Rough figures, taken from calculations and perturbed at random.

With the approximate r²SCAN+rVV10 with HSE06 band edges functional, the conduction band lineup (MgBe2N2 measured from ZnO) for P-3m1 MgBe2N2(0001) on P63mc ZnO(11-20) works out to about 4.91 eV.
In the approximate r2SCAN description of Pb substituting for Ge or Si at the Si0.5Ge0.5/Si(001) heterointerface (1.69×10¹⁴ atoms/cm²) (remark: the alloy is an ordered stand-in), the shift in band alignment of Si0.5Ge0.5 with respect to silicon is 0.0 eV.
System: a complex of Al at the Si position and a missing O atom in zirconium silicate (ZrSiO4) (I41/amd); functional: approximate HSE06; association energy (energy released on pairing) for neutral pair from neutral constituents: about 3.4 eV.
Based on approximate HSE06, the association energy (energy released on pairing) for neutral pair from neutral constituents for Nb on Ti's site next to a vacancy of O in tetragonal SrTiO3 (I4/mcm) (remark: sensitive to the host's soft mode; the perfect host can distort, which the reference lacks) is estimated at about -0.76 eV.
If you need the electron Schottky barrier for I4/mmm WSi2(001) on Fd-3m ZnAl2O4(110) (remark: this method failed a lab check: a barrier's change between two metals on one substrate), approximate r²SCAN+rVV10 with HSE06 band edges gives 2.2 eV.
According to approximate r2SCAN, the ΔE (substituting for Ga in In0.25Ga0.75As atomic layer 2, relative to the main interface site) for tin substituted for gallium or indium at the interface between In0.25Ga0.75As and the GaAs(001) substrate (1.56×10¹⁴ atoms/cm²) equals -0.03 eV.
